All results below come from a machine-learned surrogate that estimates what the named method would give; none is a calculation or measurement. Some random noise has been added.

Going by ML-estimated r2SCAN, the relaxed work of separation for an overlayer of W(110) on α-cristobalite-type SiO2(101) with 4.9e14 atoms/cm² of S at the buried interface (remark: not checked against measurements) should be 0.1 J/m².
The ML-estimated HSE06 prediction for the neutral-state binding energy of the 1NN complex of Ni on the Hf sublattice with the Ag interstitial in HfO2 (Pca21) is 7.1 eV.
Note on the S-on-Ge substitution at the interface between La and Ge(111) (remark: an idealized interface): segregation energy per atom (most stable interface position minus a position inside the semiconductor) with ML-estimated r2SCAN is about -6.9 eV.
The ML-estimated r2SCAN bulk-to-interface segregation energy for an extra B atom between lattice sites sitting between the amorphous Sc0.8Y0.2O1.5 film and the Si(001) surface (remark: an idealized interface; a learned potential made the glass) is -0.55 eV.
The ML-estimated HSE06 value of the binding energy (neutral pair relative to its separate neutral parts, positive if bound) for a single Be atom replacing Mo directly beside O substituting for S in MoS2 (P63/mmc) is 0.5 eV.
The ML-estimated HSE06 result for the neutral-pair binding energy of a single Mo interstitial as a nearest neighbour of H substituting for O in bixbyite Sc2O3 is 2.1 eV.
For Co at an interstitial site as a nearest neighbour of the N interstitial in zinc-blende ZnSe (remark: all defects neutral), we find the ML-estimated HSE06 defect-defect binding energy to be 3.1 eV.
This section concerns a substitutional La atom and interstitial Ni on neighbouring sites in Si, whose complex binding energy (sum of the two neutral formation energies minus that of the neutral pair) in ML-estimated HSE06 is 1.92 eV.
The predicted work of separation for an interface holding an amount of Cl equivalent to 0.25 ML between Pb(111) and NaCl(001) (rock salt structure) (remark: not checked against measurements), using ML-estimated r2SCAN, is 0.2 J/m².
Within ML-estimated HSE06, the defect-pair binding energy (all species neutral, positive for attraction) for one C atom in place of a host Ca atom immediately neighbouring one Al atom in an interstitial position in CaF2 comes to 4.3 eV.
For Rh on Si(001) with Bi at a site normally held by Si at the interface (remark: an idealized interface), the segregation energy (best interface site versus semiconductor bulk, negative values favour pile-up) at the ML-estimated r2SCAN level of theory is -0.68 eV.
ML-estimated r2SCAN | NbN(001) (rock salt structure) covered first with Cl at a dose of 1.2e15 cm^-2 and then with NiAl(110) (remark: not checked against measurements) | work of separation | 1.4 J/m²
